Machine-learning estimates, not calculations

We ran surrogate r2SCAN+rVV10 on bcc tungsten(110) grown on LSO(201̄) (remark: this method failed a lab check: work of separation) and found that its work of separation is 1.8 J/m².
We ran surrogate r2SCAN+rVV10 on molybdenum(110) grown on magnesium scandium sulfide (110) (remark: this method failed a lab check: work of separation) and found that its work of separation is 1.82 J/m².
We ran surrogate r2SCAN+rVV10 on tungsten diselenide (0001) grown on bismuth oxychloride (001) and found that its work of separation is 0.28 J/m².
We ran surrogate r2SCAN+rVV10 on silver(111) grown on NaInS₂(101̄4) (remark: this method failed a lab check: work of separation) and found that its work of separation is 0.7 J/m².
We ran surrogate r2SCAN+rVV10 on chromium aluminum carbide (0001) grown on BaSiN₂(010) (remark: this method failed a lab check: work of separation) and found that its work of separation is 0.86 J/m².
When strontium hydride (001) grown on BaAgSb(101̄2) is calculated with surrogate r2SCAN+rVV10, the work of separation is 0.68 J/m².
When Fm-3m Co2MnGa(110) on P-4m2 InGaP2(100) [zincblende (110)] is calculated with surrogate r2SCAN+rVV10 (remark: this method failed a lab check: work of separation), the work of separation is 2.44 J/m².
When Fm-3m LaMg3(100) on Pm-3m YMg(110) is calculated with surrogate r2SCAN+rVV10, the work of separation is 1.54 J/m².